Approximate values from a learned model for materials that may not exist (not first-principles results)

Ca0.5Pb0.5Hf0.25Sn0.75O3/calcium stannate heterojunction, pseudomorphic on KNbO3(001) by an ML model of a dielectric-dependent hybrid+SOC (remark: this method failed a lab check) => conduction band discontinuity ΔE_c (positive if higher in CaSnO3) -0.85 eV
sodium antimonate/NaTaxSb1−xO3 (x = 0.5) heterojunction, pseudomorphic on LSAT(001) by an ML model of a dielectric-dependent hybrid+SOC (remark: this method failed a lab check) => conduction band discontinuity ΔE_c (positive if higher in NaTa0.5Sb0.5O3) 1.99 eV
tetragonal Ca6WO8 (space group I4/mmm) by ML-r2SCAN+U => effective hole mass 6.7 m_e
Ra2GeSi2O8 (space group P4bm), interstitial O, in the growth that favours it most by ML-r2SCAN with HSE06 band edges (remark: further charges may be stable) => formation energy for E_F in the middle of the band gap 2.23 eV